monoclinic Co4Ni8Rh (space group C2/m, #12) / ML-r2SCAN / predicted band gap: 0.0 eV
monoclinic Ga5As2Bi (space group C2/m, #12) / ML-r2SCAN / predicted band gap: 0.0 eV
hexagonal AlSb3O6 (space group P63/mmc, #194) / ML-r2SCAN+U+rVV10 / predicted band gap: 2.8 eV
Sr2AlInGa6 (space group I4mm) / ML-r2SCAN / predicted band gap: 0.0 eV
trigonal RbReOF6 (space group P321, #150) / ML-r2SCAN / predicted band gap: 3.5 eV
orthorhombic Hf10Sc2V3Ga9 (space group Ama2, #40) / ML-r2SCAN / predicted band gap: 0.0 eV
orthorhombic Mn2Pd8Si (space group Immm, #71) / ML-r2SCAN / predicted band gap: 0.0 eV
KCu5Ni2 (space group Immm) / ML-r2SCAN / predicted band gap: 0.0 eV
triclinic KRb12Na3Se8 (space group P1, #1) / ML-r2SCAN+rVV10 / predicted band gap: 2.2 eV
In3Ni12Sb3P (space group P-6m2) / ML-r2SCAN / predicted band gap: 0.0 eV
cubic BaSrAgGe (space group F-43m, #216) / ML-r2SCAN / predicted band gap: 0.0 eV
triclinic Ba2Sr2Al6TlBO16 (space group P-1, #2) / ML-r2SCAN / predicted band gap: 3.2 eV
orthorhombic Zr5CoGeBi (space group Amm2, #38) / ML-r2SCAN / predicted band gap: 0.0 eV
CoSnO4 (space group P2/m) / ML-r2SCAN / predicted band gap: 0.1 eV
orthorhombic TlTi2F7 (space group Cmmm, #65) / ML-r2SCAN+U / predicted band gap: 1.8 eV
monoclinic Rb3Np2ZrS6 (space group C2/m, #12) / ML-r2SCAN+rVV10 / predicted band gap: 0.0 eV